Estimates, from a fitted model

# ML-estimated bandgap [eV]; ML-estimated bulk modulus K [GPa]; ML-estimated thermal conductivity [W/(m K)]
MgTi3GeN6 is 2.06 181 5.6
CsLaCdSe3 is 2.74 21.8 0.73
CsTi0.4Ta0.6I3 is 0.67 14.2 0.409
Ba2As1.31Sb0.69S5 is 1.90 30.4 0.70
R-3m ScCd0.9Co0.1Sr0.03O2 is 3.00 141 3.53
SrFBiSe2 is 0.77 49.6 1.20
RbBiTe3O8 is 3.23 34.6 0.89
Se2I is 1.54 13.2 1.17
Pm-3m Ca0.05Ba0.95ZrO3 is 4.90 153 5.8
Be0.97Zn0.03As2 is 1.20 70 13.1
V2GeO4(OH)2 is 2.04 113 4.43
Cu2GeS2.76Se0.24 is 1.56 78 1.43
B0.7Tl0.3N is 2.82 104 9.1
ZnGe0.95C0.05N2 is 3.19 182 16.4
Ca0.9Sr0.1H4SO6 is 7.84 41.8 1.19
SrZnSF is 3.03 66 2.05
SbOI is 2.27 25.8 1.51
Rb2ZrBr2F4 is 4.77 20.0 1.13
Rb2Ce(PO4)2 is 2.52 47.3 2.45
I-42d AgGaSe0.1S1.9 is 2.61 64 0.97
MnMg2Sb2 is 0.84 39.0 2.62
Pnma La0.9702Gd0.0098FeO3 is 2.12 170 5.6
Ca2LaNbO6 is 4.05 130 1.91
Cu2ZnSn0.4Ca0.6Se4 is 1.30 55 1.26
LaMg3Sb3 is 0.49 41.9 2.73
BaFe1.253In0.537Se3 is 0.91 38.1 1.01
Sr0.95Ta4Ca0.05O11 is 4.44 176 2.83
Sr2GeO2Te2 is 1.61 44.5 1.27
Mg2Al0.03Si0.97 is 0.86 54 5.9
LiSiO6 is 5.23 39.5 3.88
Fe0.9Ba0.1I3O9 is 2.18 49.9 1.75
Sc5AgTe8 is 0.52 46.8 1.32